Machine-learning estimates, not calculations

| crystal | method | remark | result |
|---|---|---|---|
| FeAl3Si2(100) [Pbcn]/Hf3AlN(001) [Cmcm] interface | estimated r2SCAN+rVV10 | - | separation work 2.79 J m⁻² |
| NaCl(100) [Fm-3m]/ZnGa2Se4(100) [I-4] interface | estimated r2SCAN+rVV10 | - | separation work 0.16 J m⁻² |
| Pmmn Cu3Al(001) on Pnma Li3PO4(110) | estimated r2SCAN+rVV10 | this method failed a lab check: work of separation | separation work 0.67 J m⁻² |
| Ca2GeO4(100) [Pnma]/BaS3(101) [P-421m] interface | estimated r2SCAN+rVV10 | - | separation work 0.66 J m⁻² |
| Ti6Ge5(010) [Ibam]/Ga2Te5(101) [I4/m] interface | estimated r2SCAN+rVV10 | this method failed a lab check: work of separation | separation work 1.72 J m⁻² |
| YF3(101) [Pnma]/RbErO2(10-14) [R-3m] interface | estimated r2SCAN+rVV10 | - | separation work 0.87 J m⁻² |
| YCo5(0001) [P6/mmm]/CsO(010) [Immm] interface | estimated r2SCAN+rVV10 | this method failed a lab check: work of separation | separation work 1.78 J m⁻² |
| TlBr(100) [Pm-3m]/InGaN2(100) [Pmc21] [wurtzite (11-20)] interface | estimated r2SCAN+rVV10 | - | separation work 0.71 J m⁻² |
| Nb5Ge3(110) [I4/mcm]/TiGe2(111) [Fddd] interface | estimated r2SCAN+rVV10 | - | separation work 3.53 J m⁻² |
| Li3PO4(010) (lithiophosphate structure)/Ir(001) interface | estimated r2SCAN+rVV10 | this method failed a lab check: a work of adhesion's change between two substrates | ideal work of separation (W_sep) 1.03 J m⁻² |
| HoMg(110) [Pm-3m]/V3Ge(110) [Pm-3n] interface | estimated r2SCAN+rVV10 | - | separation work 3.1 J m⁻² |
| Li2O(111) [Fm-3m]/ZnF2(101) [P42/mnm] interface | estimated r2SCAN+rVV10 | - | separation work 0.64 J m⁻² |